Machine-learning estimates, not calculations

Q: What does ML-predicted r2SCAN+rVV10 give for a cubic TaC (100)/cubic TiIr3 (110) junction?
A: The interfacial work of separation is 3.57 J m-2.

Q: What does ML-predicted r2SCAN+rVV10 give for P63/mmc Os(0001) on Fddd Sc2Te3(001) (remark: this method failed a lab check: work of separation)?
A: The interfacial work of separation is 1.69 J m-2.

Q: What does ML-predicted r2SCAN+rVV10 give for a cubic TiN (100)/cubic Rh (111) junction?
A: The interfacial work of separation is 2.9 J m-2.

Task: estimate the ML-predicted r2SCAN+rVV10 result for Fm-3m HfB12(111) on P63/mmc MoSe2(0001) (remark: this method failed a lab check: work of separation).
Answer: interfacial work of separation 0.58 J m-2

Q: What does ML-predicted r2SCAN+rVV10 give for a cubic NdSe (100)/cubic SrCl2 (111) junction (remark: this method failed a lab check: work of separation)?
A: The interfacial work of separation is 0.44 J m-2.

Q: What does ML-predicted r2SCAN+rVV10 give for I4/mcm Ta2Ni(110) on P21/c MoO2(010)?
A: The interfacial work of separation is 4.05 J m-2.

Q: What does ML-predicted r2SCAN+rVV10 give for the Sb (0001)/Pd2Si (10−11) interface (remark: this method has passed no lab check, and failed one on pairs that react)?
A: The interfacial work of separation is 1.18 J m-2.

Q: What does ML-predicted r2SCAN+rVV10 give for a hexagonal Ru (10-10)/orthorhombic GeS (100) junction (remark: this method failed a lab check: work of separation)?
A: The interfacial work of separation is 2.73 J m-2.